Crystal; Method; Remark; VBO (first layer − the second layer) [eV]
In0.5Ga0.5P/In0.6875Ga0.3125As0.75Sb0.25 on GaAs(001); ML-HSE06 with spin–orbit coupling; this method failed a lab check; -1.1
InGaP (In content 37.5%)/Zn0.6875Mg0.3125Te0.125Se0.875 heterojunction on a (001) GaAs substrate; ML-HSE06 with spin–orbit coupling; this method failed a lab check; 0.4
In0.1875Ga0.8125Sb/ZnTe on InP(001); ML-HSE06 with spin–orbit coupling; this method failed a lab check; 0.9
AlGaAs (Al content 18.75%)/InAlAs (In content 12.5%) heterojunction on a (001) GaAs substrate; ML-HSE06 with spin–orbit coupling; this method failed a lab check; 0.3
InGaSb (In content 18.75%)/Zn0.3125Cd0.6875Se0.9375Te0.0625 heterojunction on a (001) GaSb substrate; ML-HSE06 with spin–orbit coupling; this method failed a lab check; 1.3
MgS/Hg0.125Zn0.25Cd0.625S0.875Te0.125 heterojunction on a (110) GaSb substrate; ML-HSE06 with spin–orbit coupling; this method failed a lab check; -1.2
Al0.125Ga0.875As0.5625Sb0.4375/In0.25Al0.75As0.4375Sb0.5625 heterojunction on a (001) Al0.5Ga0.5As0.25Sb0.75 substrate; ML-HSE06 with spin–orbit coupling; this method failed a lab check; 0.3
AlSb/In0.125Al0.5625Ga0.3125Sb heterojunction on a (001) Al0.0625Ga0.9375Sb substrate; ML-HSE06 with spin–orbit coupling; this method failed a lab check; -0.2